Machine-learning estimates, not calculations

Interstitial Fe next to interstitial K in α-quartz SiO2 was studied in surrogate HSE06 (remark: shallow levels aren't counted), where its thermodynamic charge transition level (+2/+1) from the valence band equals 3.15 eV.
A vacancy on the Ga site beside Al on the In site in InGaZnO4 (space group P2/m) (an ordered alloy) was studied in ML-predicted HSE06 (remark: shallow levels aren't counted), where its position of the +1/0 level above the VBM equals 0.5 eV.